Within ML-r²SCAN+rVV10 with HSE06 band edges, the Sn(100)/1L-GaSe contact (remark: this method failed a lab check) is found to have an electron barrier of 0.86 eV. Within ML-r²SCAN+rVV10 with HSE06 band edges, the Nb(100)/1L-ZrSe₂ contact (remark: this method failed a lab check) is found to have an electron barrier of 0.43 eV. Within ML-r²SCAN+rVV10 with HSE06 band edges, the Ru(101̄1)/1L-MoSSe (S side down) contact (remark: this method failed a lab check) is found to have an electron barrier of 0.74 eV. the AuAl₂(111)/1L-Bi₂Te₃ contact was studied in ML-r²SCAN+rVV10 with HSE06 band edges (remark: this method failed a lab check), where its electron barrier equals -0.87 eV. Within ML-r²SCAN+rVV10 with HSE06 band edges, the NiTe₂/1L-Bi₂Se₃ contact (remark: this method failed a lab check) is found to have an electron barrier of -0.62 eV. the Td-WTe₂/1L-arsenene contact was studied in ML-r²SCAN+rVV10 with HSE06 band edges (remark: this method failed a lab check), where its electron barrier equals 1.18 eV. monolayer GeSe on Ta(110) was studied in ML-r²SCAN+rVV10 with HSE06 band edges (remark: this method failed a lab check), where its electron barrier equals 1.06 eV. the Cu(100)/1L-PtS₂ contact was studied in ML-r²SCAN+rVV10 with HSE06 band edges (remark: this method failed a lab check), where its electron barrier equals 1.03 eV. Within ML-r²SCAN+rVV10 with HSE06 band edges, the Ta(110)/1L-SnS contact (remark: this method failed a lab check) is found to have an electron barrier of 1.01 eV. Within ML-r²SCAN+rVV10 with HSE06 band edges, monolayer SnS2 on TiN(100) (remark: this method failed a lab check) is found to have an electron barrier of 0.13 eV. Within ML-r²SCAN+rVV10 with HSE06 band edges, the TaC(100)/1L-GaS contact (remark: this method failed a lab check) is found to have an electron barrier of 0.30 eV. Within ML-r²SCAN+rVV10 with HSE06 band edges, the Ta(111)/1L-ZrSe₂ contact (remark: this method failed a lab check) is found to have an electron barrier of 0.41 eV. Within ML-r²SCAN+rVV10 with HSE06 band edges, the Pd(111)/1L-Bi₂Te₃ contact (remark: this method failed a lab check) is found to have an electron barrier of -0.41 eV. Within ML-r²SCAN+rVV10 with HSE06 band edges, the Ag(111)/1L-arsenene contact (remark: this method failed a lab check) is found to have an electron barrier of 0.52 eV. the TiC(100)/1L-α-In₂Se₃ (tetrahedral In down) contact was studied in ML-r²SCAN+rVV10 with HSE06 band edges (remark: this method failed a lab check), where its electron barrier equals 0.55 eV. the ZrTe₂/1L-BiOBr contact was studied in ML-r²SCAN+rVV10 with HSE06 band edges (remark: this method failed a lab check), where its electron barrier equals 0.13 eV.